Sc₂Rh₂Al₃Ge (Pmma); ML-r2SCAN; daylight transmittance of a 10 nm film: 26.8 %
Ca₂Pd₃ZnSb₄ (P4̄m2); ML-r2SCAN; daylight transmittance of a 10 nm film: 38.9 %
V2TaRu3 (Cmmm); ML-r2SCAN; daylight transmittance of a 10 nm film: 11.4 %
Hf2Fe3Cu (P63/mmc); ML-r2SCAN; daylight transmittance of a 10 nm film: 18.7 %
Y₂₀In₉Cu₂Sn₇ (P4̄m2); ML-r2SCAN; daylight transmittance of a 10 nm film: 26.6 %
Ni₅BiSb (Pmmn); ML-r2SCAN; daylight transmittance of a 10 nm film: 32.4 %
Ti₃O₂N₂ (P6̄m2); ML-r2SCAN; daylight transmittance of a 10 nm film: 61.0 %
Ba₆Pd₅ (Immm); ML-r2SCAN; daylight transmittance of a 10 nm film: 36.3 %
Yb₂CdGe₂ (P4/mbm); ML-r2SCAN; daylight transmittance of a 10 nm film: 28.7 %
SrCuAuGe2 (I-4m2); ML-r2SCAN; daylight transmittance of a 10 nm film: 35.8 %
Ag₂Au₃Te (Cmmm); ML-r2SCAN; daylight transmittance of a 10 nm film: 24.0 %
YMgGaSn (Pmmm); ML-r2SCAN; daylight transmittance of a 10 nm film: 19.3 %
ZrTaGa (P4/nmm); ML-r2SCAN; daylight transmittance of a 10 nm film: 25.5 %
Co3Ge2Zn3 (Immm); ML-r2SCAN; daylight transmittance of a 10 nm film: 26.5 %
CaRuZnGe (R3m); ML-r2SCAN; daylight transmittance of a 10 nm film: 33.8 %
Au4PtSi10 (R3m); ML-r2SCAN; daylight transmittance of a 10 nm film: 31.3 %
Ga₃LaHf₄ (R3̄m); ML-r2SCAN; daylight transmittance of a 10 nm film: 22.8 %
Zr₂PdPt₅ (Cmme); ML-r2SCAN; daylight transmittance of a 10 nm film: 10.4 %
ZrVAu (P4/nmm); ML-r2SCAN; daylight transmittance of a 10 nm film: 18.0 %
Sc₄AsSSe₂ (P2/m); ML-r2SCAN; daylight transmittance of a 10 nm film: 67.9 %
CoIr3 (I4/mmm); ML-r2SCAN; daylight transmittance of a 10 nm film: 9.1 %
HfGe (Fm-3m); ML-r2SCAN; daylight transmittance of a 10 nm film: 26.1 %
MgNbPt₂Sb₂ (I4̄2d); ML-r2SCAN; daylight transmittance of a 10 nm film: 27.0 %
CaAg3 (Pmmn); ML-r2SCAN; daylight transmittance of a 10 nm film: 48.1 %